Approximate values from a learned model:

With ML-r²SCAN with HSE06's shift, we obtain for melt-quenched amorphous Ge–Te–S (38 at.% Ge, 33 at.% Te and 29 at.% S) (remark: a learned potential made the glass; this method failed a lab check) a predicted optical band gap E_g from the Tauc plot of 0.76 eV.
Calculations on melt-quenched amorphous Si-Al-B-O-N (cation ratio Si:Al:B = 47:30:23, N/(N+O) = 0.06) with ML-r²SCAN with HSE06's shift (remark: a learned potential made the glass; this method failed a lab check) yield a predicted optical band gap E_g from the Tauc plot of 6.48 eV.
Calculations on amorphous Ge55S27Se18 with ML-r²SCAN with HSE06's shift (remark: a learned potential made the glass; this method failed a lab check) yield a predicted optical band gap E_g from the Tauc plot of 0.71 eV.
Calculations on amorphous Si42Ti20Mg20Al18 oxide with ML-r²SCAN with HSE06's shift (remark: a learned potential made the glass; this method failed a lab check) yield a predicted optical band gap E_g from the Tauc plot of 4.57 eV.